Ba2ScTaS6 in P1 / ML-DFT (r2SCAN) / electronic permittivity: 8.3
BaMo₂ in Fd3̄m, (211) face / ML-DFT (r2SCAN) / surface energy: 0.58 J/m2
CrFe₄Au in F4̄3m / ML-DFT (r2SCAN) / estimated band gap: 0.00 eV
Ba₆Y₃Zn₂GaN₄O₈ in Cmc2₁ / ML-DFT (r2SCAN) / mean lattice thermal conductivity with one isotope of each element at 300 K by the Boltzmann equation in r2SCAN: 2.34 W/(m K)
GaBiW3O12 in P42/nnm / ML-r2SCAN, quasi-harmonic to first order / mean linear thermal expansion at 300 K by r2SCAN: 5.5 10⁻⁶/K
Sb8Te3O9 in P-1, (01-1) surface, from the bulk band edges / ML-hybrid DFT (HSE06) / ionization energy: 4.90 eV
cubic SrO(100) on top of hexagonal MoS₂(0001) / ML-r2SCAN+rVV10 with HSE06 band edges / valence offset (film less substrate): 0.14 eV
CeRhMg in Pnma, neutral Ce vacancy, in the cerium-rich limit / ML-DFT (r2SCAN) / formation energy: 2.72 eV
Y₉Zn₆C₈I₄ in P3̄m1 / ML-rev-vdW-DF2 / estimated band gap: 0.00 eV
SrZrN₂ in Cmce, (100) face, from the bulk band edges / ML-DFT (r2SCAN) / ionization energy: 2.77 eV
cubic Th₃Sb₄(110) on top of tetragonal NiF₂(101), coincidence cell 2 / ML-r2SCAN+rVV10 with HSE06 band edges / valence offset (film less substrate): 3.61 eV
MgSe/Al₀.₈₁₂₅Ga₀.₁₈₇₅As₀.₆₈₇₅Sb₀.₃₁₂₅ interface grown on GaAs(001) / ML-HSE06+SOC (remark: this method failed a lab check) / electron barrier from the first layer into the second: -0.04 eV
TiGe in Pnma, (001) face / ML-DFT (r2SCAN) / work function: 4.09 eV
Sr₂Si₄AgPt₃Rh₂ in P2₁/m / ML-DFT (r2SCAN) / shear modulus: 50 GPa
tetragonal ThOS(001) on top of rhombohedral RbLuO₂(0001) / ML-r2SCAN+rVV10 with HSE06 band edges / valence offset (film less substrate): -1.52 eV
MoNi₄ in contact with AlGaAs₂(110) / ML-DFT (r2SCAN) / interface energy: 0.85 J/m²
Ti₂MoCo in Fm3̄m / ML-DFT (r2SCAN) / estimated band gap: 0.00 eV
cubic ZnS(110) deposited on orthorhombic Zn₂SnO₄(101) [spinel (111)] / ML-r2SCAN+rVV10 (remark: this method failed a lab check) / work of separation: 0.94 J/m²
As₂₂Ge₆Se₄₃Te₂₉ glass / an ML model of a learned potential / density: 4.68 g/cm³
amorphous Ta41La33Hf14Al12 oxide / ML-r2SCAN with HSE06's shift (remark: a learned potential made the glass; this method failed a lab check) / estimated Tauc gap: 5.07 eV
P-62m TaN(10-10) on I4/mcm Fe2B(001) / ML-r2SCAN+rVV10 (remark: this method failed a lab check) / work of separation: 4.51 J/m²
GaAsP (P content 6.25%)/Ge interface grown on CdS₀.₁₈₇₅Se₀.₈₁₂₅(110) / ML-HSE06+SOC (remark: this method failed a lab check) / hole barrier from the first layer into the second: -0.49 eV
Pnma Ru2Si(010) on P6/mmm HfB2(10-11) / ML-r2SCAN+rVV10 (remark: this method failed a lab check) / work of separation: 4.19 J/m²
Ca₂Er₆Hf₃Mg₄Se₂₁ in P1̄ / ML-r2SCAN+rVV10 (remark: without LO-TO splitting) / highest zone-center phonon frequency: 273 cm-1